The following values are all machine-learning estimates of the named functional's results, rather than calculations or measurements. Some random noise has been added.

Result for the Mo interstitial at the Si(111) face beneath a layer of TiNi3 (remark: an idealized interface), ML-estimated r²SCAN level, best-site segregation energy: -2.9 eV.
The ML-estimated r²SCAN functional places the interface segregation energy (referenced to the dopant inside the semiconductor, negative if the best interface site attracts it) for the Au/SiGe(001) heterointerface hosting interstitial Pd (remark: an idealized interface) at -1.2 eV.
ML-estimated HSE06 predicts the association energy (positive means attraction) for neutral pair from neutral constituents for antimony at the germanium position next to carbon at the oxygen position (Sb_{Ge}–C_{O}) in α-quartz germanium dioxide to be 3.2 eV.
The ML-estimated HSE06 prediction for the binding energy (positive if they attract) (between neutral defects) of the C_W–Ta_W center in 2H-tungsten(IV) selenide is 0.2 eV.
System: the ruthenium–hydrogen complex (Ru_{i}–H_{i}) in orthorhombic Si2N2O (Cmc21); functional: ML-estimated HSE06; binding energy (energy cost of separating the pair) for neutral defects: 2.53 eV.
ML-estimated r²SCAN | the S_i defect at the buried interface of Sc2Pt-covered Si(111) (remark: an idealized interface) | segregation energy (dopant energy at the best interface site minus that inside the semiconductor) | -3.5 eV
Entry for an interface between amorphous Al0.5Ca0.5O0.91N0.23 and Si3Ge(001) containing one Mo atom in an interstitial position (remark: an idealized interface; a learned potential made the glass): ML-estimated r²SCAN segregation energy (final minus initial energy as the dopant leaves the semiconductor interior for the best interface site) = -0.3 eV.
If you need the complex binding energy (energy released on pairing) for neutral defects for the Se-Ba pair (SeO–BaCe) in ceria (CeO₂), ML-estimated HSE06 gives 0.39 eV.
Checked the ML-estimated HSE06 interstitial trapping energy for an interstitial Al atom trapped by a vacancy with four Mg on neighbouring lattice sites in diamond-cubic germanium (remark: all defects neutral) and got 3.17 eV.
Based on ML-estimated HSE06, the E_b (neutral pair from neutral constituents, positive means attraction) for the complex formed by a substitutional palladium dopant and a substitutional zinc dopant (PdC–ZnC) in cubic diamond (carbon) is estimated at about 3.0 eV.
